compound & symmetry & case & functional & remark & result \\
\hline
Na2BiAs4Rh3Se7 & P1 & - & ML-HSE06 & - & predicted band gap Eg 1.0 eV \\
a-Fe-P-Nb-W (28 at.% P, 13 at.% Nb and 10 at.% W, balance Fe) & - & - & ML-r²SCAN & a learned potential made the glass & formation energy -0.2 eV/atom \\
GeCuGa & P63/mmc & (11-20) surface & ML-r²SCAN & - & work function φ 4.6 eV \\
germanium selenide monolayer/arsenic(0001) interface & - & - & ML-r2SCAN+rVV10 & - & unrelaxed work of separation W_sep 0.4 J/m^2 \\
Hf5Sb4 (10-10) & P6_3/mcm & - & ML-r²SCAN & - & hydrogen adsorption energy calculated with the r²SCAN functional -1.3 eV \\
amorphous B40Si38Ca18Hf4 oxide & - & - & ML-r2SCAN+rVV10 & a learned potential made the glass & ρ 2.6 g cm⁻³ \\
Pb0.5Ba0.5ZrO3/Pb0.5Ba0.5SnO3 heterojunction on a (001) Ba0.5Pb0.5Hf0.75Ge0.25O3 substrate & - & - & an ML model of a dielectric-dependent hybrid + SOC & this method failed a lab check & valence band offset ΔEv (positive if lower in Ba0.5Pb0.5SnO3) 0.7 eV \\
a-Si0.8Ba0.2O1.8–4H-SiC interface & - & - & ML-r2SCAN with hybrid band edges & a learned potential made the glass; this method failed a lab check & conduction band offset (CBO, Si0.8Ba0.2O1.8 relative to 4H-SiC) 2.3 eV \\